Learned estimates of DFT results:

We ran ML-r2SCAN+rVV10 on La<sub>6</sub>GeSb<sub>5</sub> (space group C2/m) and found that its formation energy is -1.36 eV/atom.
We ran ML-r²SCAN on GePt<sub>5</sub> (20-21) (space group P6/mmm) and found that its surface energy is 1.44 J/m2.
We ran an ML model of a learned potential on amorphous As78Sc9Al7Ti6 oxynitride with 23% N and found that its density is 3.96 g/cm³.
When Fe<sub>2</sub>CaS<sub>4</sub> (space group I-4) (temperature: 300) is calculated with ML-r²SCAN, the mean lattice thermal conductivity with one isotope of each element at 300 K by the Boltzmann equation in r2SCAN is 1.33 W/(m K).
We ran an ML model of a dielectric-dependent hybrid + spin-orbit coupling on KNbO3/K0.5Ag0.5TaO3 on SrTiO3(001) (remark: this method failed a lab check) and found that its electron barrier from the first layer into the second is 0.81 eV.
When Fr<sub>3</sub>K<sub>3</sub>Li<sub>5</sub>H<sub>11</sub> (space group R3) is calculated with ML-r2SCAN+rVV10, the mean electron effective mass is 0.67 m_e.
When the GaAs–AlSb heterointerface, pseudomorphic on GaAs(001) is calculated with ML-HSE06 + spin-orbit coupling (remark: this method failed a lab check), the electron barrier from the first layer into the second is -0.01 eV.
When the (001) surface of CaCoPt5Sb (space group P4/mmm) is calculated with ML-r²SCAN, the surface energy is 1.05 J/m2.